| crystal | symmetry | case | method | remark | result |
|---|---|---|---|---|---|
| a-La-Ba-O-N (cation ratio La:Ba = 84:16, N/(N+O) = 0.45) | - | - | ML-r2SCAN | a learned potential made the glass | static dielectric constant ε0 26.2 |
| MnSi2B2O8 | P21/c | - | ML-r2SCAN+U | - | compression modulus 117 GPa |
| ordered Ga0.75Al0.25P | I-42m | gold on the gallium site | ML-HSE06 | further charges may be stable | (+1/0) CTL above the VBM 0.19 eV |
| In0.8125Ga0.1875As0.5625P0.4375/In0.3125Ga0.6875As0.9375P0.0625 on InAs(001) | - | - | ML-HSE06 with spin–orbit coupling | this method failed a lab check | CBO (In0.3125Ga0.6875As0.9375P0.0625 relative to In0.8125Ga0.1875As0.5625P0.4375) -0.09 eV |
| ThFAs | F-43m | temperature: 300 | ML-r2SCAN | - | isotope-pure κph at room temperature, averaged over directions (BTE, r2SCAN) 7.6 W m⁻¹ K⁻¹ |
| Ga2Si2O7 | C2/m | - | ML-r2SCAN, quasi-harmonic to first order | - | direction-averaged linear expansion coefficient αL(300 K) computed with the r2SCAN functional 3.8 ppm/K |
| cubic ZrO2(110) grown on AlB2-type YSi2(10-10) | - | - | ML-r2SCAN+rVV10 | this method failed a lab check | W_sep 1.33 J/m2 |
| bcc Nb(111) grown on cubic RhSi(100), lattice match 2 | - | - | ML-r2SCAN+rVV10 | this method failed a lab check | W_sep 3.97 J/m2 |
| PbHf0.75Sn0.25O3/NaSbO3 on LSAT(001) | - | - | an ML model of a dielectric-dependent hybrid with spin–orbit coupling | this method failed a lab check | VBO (PbHf0.75Sn0.25O3 relative to NaSbO3) 1.77 eV |
| Pd6Ag5Sb (palladium silver antimonide) | Immm | (031) facet | ML-r2SCAN | - | work function 4.62 eV |
| Ti4AlGa8Si3 (titanium aluminum gallium silicide) | R3 | - | ML-r2SCAN | - | Drude plasma energy ħΩ_p 3.69 eV |
| Zr2TiTe2 (zirconium titanium telluride) | I4/mmm | neutral vacant tellurium site, under tellurium-rich conditions | ML-r2SCAN+rVV10 | - | defect formation energy 3.81 eV |
| HfGe2–Cd2SeTe(110) interface | - | - | ML-r2SCAN | - | interfacial energy γ 0.31 J/m2 |
| RbBaSeF | P4/nmm | - | ML-r2SCAN | - | effective mass of a hole (m*h) 2.07 m_e |
| amorphous HfO2 covered by Mn3W | - | - | ML-r2SCAN | a learned potential made the glass; this method failed a lab check | effective work function 4.00 eV |
| CaLa3In12Co6Ru2 | P4/mmm | - | ML-r2SCAN | - | room-temperature resistivity 61 μΩ·cm |
| film of Pd(001) on Al2SiO5(001) | - | - | ML-r2SCAN+rVV10 | this method failed a lab check | W_sep 1.04 J/m2 |
| amorphous Ti0.9Ta0.1O1.25N0.53 gate dielectric on GaN | - | - | ML-r2SCAN with hybrid band edges | a learned potential made the glass; this method failed a lab check | ΔEc (Ti0.9Ta0.1O1.25N0.53 relative to GaN) 0.12 eV |
| Ba2ZnWO6 (barium zinc tungsten oxide) | P-3m1 | - | ML-HSE06 | - | electronic part of the relative permittivity (εel) 4.21 |
| a-La0.74Si0.16Ti0.1Ox | - | - | ML-HSE06 | a learned potential made the glass | predicted electronic gap counting tail states 4.96 eV |
| NdOF | R-3m | - | ML-r2SCAN+rVV10 | - | modulus of rigidity 63 GPa |
| Ra2Nb5O9 | P4/mmm | (001) surface | ML-r2SCAN | - | surface energy per unit area 1.05 J/m2 |
| Y6Ge2Po3S | C2/m | - | ML-r2SCAN+rVV10 | - | modulus of rigidity 43.8 GPa |
| La-Sc-Hg-Tl compound LaScHgTl | F-43m | neutral vacant scandium site, under scandium-rich conditions | ML-r2SCAN | - | defect formation energy 0.71 eV |